Estimates, from a fitted model

# ML-estimated shear modulus [GPa]; ML-estimated formation enthalpy [eV per atom]
TeSe2 | 14.0 -0.03
VCo | 71 -0.18
V0.75Ti0.25 | 37.4 -0.04
Ga0.85Ni0.15Co | 73 -0.31
Zn0.74Al1.99Mg0.08Fe0.18Pt3.2O0.8 | 71 -1.05
As6PdSe2S15 | 9.2 -0.14
MgH1.7Br0.3 | 26.2 -0.53
Hf3Si0.51Ge0.49C2 | 127 -0.98
Ba2NdZn3O7 | 50 -2.58
Ti4CeN3 [No. 194] | 110 -1.57
Zr3CO | 90 -1.66
RuSn | 66 -0.19
ZrMoCo | 55 -0.22
In0.8Pt3.2 | 67 -0.32
Ca3Cd2Sn3Te11 | 12.8 -0.74
SrSm2Ga2O7 | 83 -3.11
CoCl3 | 13.6 -0.87
Gd2CaTm2O7 | 74 -3.78
Mn6SiPb2O12 | 46.3 -2.02
C5N8 | 7.4 0.67
NaEu2Bi | 14.3 -0.70
Ba0.42Ni4Sb9.6Sn2.4 | 41.4 -0.25
Rb3YCl6 | 7.7 -2.44